Values estimated by a neural network (not simulated directly):

ML-r2SCAN meta-GGA predicts that Ga$_{2}$CuPdCa [No. 129] has a reflectivity (550 nm) of 74 %.
ML-r2SCAN meta-GGA gives ZnIn$_{3}$ [No. 160] a largest principal plasma frequency of 9.1 eV.
ML-r2SCAN meta-GGA predicts that In$_{3}$Ba$_{5}$ [No. 140] has an elastic modulus c$_{66}$ of 10 GPa.
ML-r2SCAN meta-GGA predicts that B$_{4}$BiSb$_{3}$ [No. 121] has a Young's modulus of 196 GPa.
ML-r2SCAN+rVV10 predicts that Nb$_{2}$Ba$_{24}$Te$_{8}$As$_{15}$Br$_{5}$ [No. 9] has a constant-volume specific heat capacity at 298 K of 0.22 kJ/(kg K).
ML-r2SCAN+rVV10 gives I4/mmm MoSi2(001) on F-43m AlAs(111)A, fit 3 an interfacial dipole energy of 0.1 eV.
ML-r2SCAN meta-GGA gives V$_{2}$Na$_{6}$Te$_{3}$O$_{15}$ [No. 194] a predicted band gap volume deformation potential of 0.3 eV.
ML-r2SCAN meta-GGA predicts that Cu$_{2}$LaSi [No. 194] has a largest principal plasma frequency of 4.8 eV.